Surrogate-model predictions for known or invented materials (not simulated directly):

Calculations on bilayer PbS with ML-r²SCAN+rVV10 (remark: this method failed a lab check) yield an interfacial work of separation of 0.388 J m⁻². With ML-r²SCAN+rVV10, we obtain for two-layer CrOBr (remark: this method failed a lab check) an interfacial work of separation of 0.251 J m⁻². Calculations on bilayer Hf3S2 with ML-r²SCAN+rVV10 (remark: this method failed a lab check) yield an interfacial work of separation of 0.496 J m⁻². Calculations on two-layer MoSnTeS₆ with ML-r²SCAN+rVV10 (remark: this method failed a lab check) yield an interfacial work of separation of 0.286 J m⁻². With ML-r²SCAN+rVV10, we obtain for bilayer ZrSnSe4 (remark: this method failed a lab check) an interfacial work of separation of 0.290 J m⁻². With ML-r²SCAN+rVV10, we obtain for two-layer MnTe₃ (remark: this method failed a lab check) an interfacial work of separation of 0.439 J m⁻². With ML-r²SCAN+rVV10, we obtain for two-layer Co(OH)₂ (remark: this method failed a lab check) an interfacial work of separation of 0.621 J m⁻². Calculations on two-layer Ta₂Te₆I with ML-r²SCAN+rVV10 (remark: this method failed a lab check) yield an interfacial work of separation of 0.319 J m⁻². Calculations on two-layer Zn₃In₂S₆ with ML-r²SCAN+rVV10 (remark: this method failed a lab check) yield an interfacial work of separation of 0.501 J m⁻². With ML-r²SCAN+rVV10, we obtain for two-layer V₂NiS₆ (remark: this method failed a lab check) an interfacial work of separation of 0.356 J m⁻². Calculations on two-layer As₂SeO₂ with ML-r²SCAN+rVV10 (remark: this method failed a lab check) yield an interfacial work of separation of 0.284 J m⁻². Calculations on two-layer Pt₂SbTe₂ with ML-r²SCAN+rVV10 (remark: this method failed a lab check) yield an interfacial work of separation of 0.559 J m⁻². Calculations on two-layer PbSb₂S₄ with ML-r²SCAN+rVV10 (remark: this method failed a lab check) yield an interfacial work of separation of 0.290 J m⁻². Calculations on two-layer TaNi₂Se₃ with ML-r²SCAN+rVV10 (remark: this method failed a lab check) yield an interfacial work of separation of 0.343 J m⁻². With ML-r²SCAN+rVV10, we obtain for two-layer GaIO₃ (remark: this method failed a lab check) an interfacial work of separation of 0.513 J m⁻². With ML-r²SCAN+rVV10, we obtain for bilayer HgO (remark: this method failed a lab check) an interfacial work of separation of 0.451 J m⁻².